Estimated by a model fitted to DFT

{"compound": "B2 ThTe(110)/tetragonal NbAs(103) junction", "method": "estimated r2SCAN+rVV10", "work of separation [J/m²]": 1.91}
{"compound": "Pm-3m VRh3(110) on Pm-3m TbMg(110)", "method": "estimated r2SCAN+rVV10", "work of separation [J/m²]": 4.22}
{"compound": "NaCl-type HoS(100)/cubic Li₂AgSb(110) junction", "method": "estimated r2SCAN+rVV10", "remark": "this method failed a lab check: work of separation", "work of separation [J/m²]": 0.99}
{"compound": "tetragonal V₃B₂(100)/tetragonal Hf₂Si(211) junction", "method": "estimated r2SCAN+rVV10", "work of separation [J/m²]": 4.61}
{"compound": "L12 NbRh₃(110)/tetragonal InGaP₂(100) [zincblende (110)] junction", "method": "estimated r2SCAN+rVV10", "remark": "this method failed a lab check: work of separation", "work of separation [J/m²]": 3.91}
{"compound": "tetragonal Ca₄As₂O(001)/rhombohedral CuInO₂(011̄2) junction", "method": "estimated r2SCAN+rVV10", "work of separation [J/m²]": 1.09}
{"compound": "trigonal Nd₂O₂Se(011̄1)/tetragonal Pb₂ZrTiO₆(110) [perovskite (100)] junction", "method": "estimated r2SCAN+rVV10", "work of separation [J/m²]": 1.5}
{"compound": "R-3m RbTbSe2(10-14) on F-43m CdTe(110)", "method": "estimated r2SCAN+rVV10", "work of separation [J/m²]": 0.38}
{"compound": "Cmcm LaRh(010) on Fm-3m Co2FeAl(100)", "method": "estimated r2SCAN+rVV10", "work of separation [J/m²]": 3.11}
{"compound": "Fm-3m MgO(100) on P42/mmc PtS(112)", "method": "estimated r2SCAN+rVV10", "work of separation [J/m²]": 0.71}
{"compound": "cubic GaSb(110)/tetragonal BaZrN₂(001) junction", "method": "estimated r2SCAN+rVV10", "work of separation [J/m²]": 0.52}
{"compound": "α-Ta(100)/cubic SrPd₂(110) junction", "method": "estimated r2SCAN+rVV10", "work of separation [J/m²]": 3.56}
{"compound": "cubic GaSb(110)/tetragonal Ba₂ZnN₂(110) junction", "method": "estimated r2SCAN+rVV10", "work of separation [J/m²]": 0.98}
{"compound": "Pm-3n Mo3Ga(110) on P42/mnm MoO2(100)", "method": "estimated r2SCAN+rVV10", "work of separation [J/m²]": 2.78}
{"compound": "hexagonal MoP(0001)/rhombohedral Ga₂O₃(0001) junction", "method": "estimated r2SCAN+rVV10", "remark": "this method failed a lab check: work of separation", "work of separation [J/m²]": 2.2}
{"compound": "orthorhombic Zn₂SnO₄(100) [spinel (110)]/β-SiB₃(010) junction", "method": "estimated r2SCAN+rVV10", "work of separation [J/m²]": 3.15}